Estimates, from a fitted model

For each compound: ML-estimated polycrystalline bulk modulus [GPa]; ML-estimated thermal conductivity κ [W/(m K)]
ErS13 = 12.7, 1.55
Ba0.92Ni4Sb11.65Sn0.35 (Im-3) = 80, 11.2
Ta1.8Zr0.2H0.94 = 194, 28.8
ordered Cs0.5Li0.5Cl = 19.3, 0.77
Rh2NiIn2S7 = 88, 2.25
Zn3H = 60, 47.0
LaSrO3 = 97, 2.44
AlRbSiO4 = 54, 2.46
KI3Te2O12 = 38.2, 1.53
Mo5SiSc2 = 186, 16.4
Ca2Zn3CdSe6 = 51, 1.05
Ti3Al1.1CB0.8 (P63/mmc) = 150, 30.3
Mg0.4Cu0.6O (Fm-3m) = 122, 6.2
VH9TeC3O5Cl = 17.2, 1.42
Ir0.86Os0.14 = 349, 115
Sc2S = 88, 10.9
ReAlCa2O6 = 184, 4.42
Sr2NaClO6 = 72, 1.58
Ti2Ho2Se7 (Fd-3m) = 69, 0.70
CaSi2S5 = 42.3, 2.32
KCaF3 = 50, 4.44
Nb2As2Pd = 160, 5.3
EuSiS = 55, 2.81
SrAg3 = 50.0, 54
C12Te = 62, 40.6
Zn0.74Fe0.26Se = 59, 3.79
CaTmCoGeO6 = 163, 2.76
Sr2BaCu2Bi2O8 = 74, 1.91
Bi0.91Sb0.09 (R-3m) = 34.2, 6.9
TaO0.147N0.833 = 302, 22.1
SbTa6S8 (R-3) = 108, 2.49
La2Co12P7 = 172, 3.31